{"formula": "(100)-oriented chromium(III) tantalate surface", "sg": "#109", "xc": "ML-DFT (r2SCAN)", "ionization potential [eV]": 6.43}
{"formula": "(100)-oriented Ba3BN3 surface", "sg": "#51", "xc": "ML-r2SCAN+rVV10", "ionization potential [eV]": 1.88}
{"formula": "bismuth magnesium telluride (Bi2MgTe4)", "sg": "#12", "case": "(001) slab", "xc": "ML-DFT (r2SCAN)", "ionization potential [eV]": 5.40}
{"formula": "(100)-oriented MgLa16Ge7Se32 surface", "sg": "#215", "xc": "ML-DFT (r2SCAN)", "ionization potential [eV]": 4.44}
{"formula": "CaAs4O11", "sg": "P3", "case": "(2-1-11) surface", "xc": "ML-DFT (r2SCAN)", "ionization potential [eV]": 7.67}
{"formula": "MnO(SO4)", "sg": "#85", "case": "(001) slab", "xc": "ML-r2SCAN+U+rVV10", "ionization potential [eV]": 8.31}
{"formula": "zinc chromium oxide (Zn3CrO6)", "sg": "#113", "case": "(111) slab", "xc": "ML-DFT (r2SCAN)", "ionization potential [eV]": 6.82}
{"formula": "copper indium tin telluride (CuInSnTe4)", "sg": "#82", "case": "(101) slab", "xc": "ML-r2SCAN+rVV10", "ionization potential [eV]": 5.11}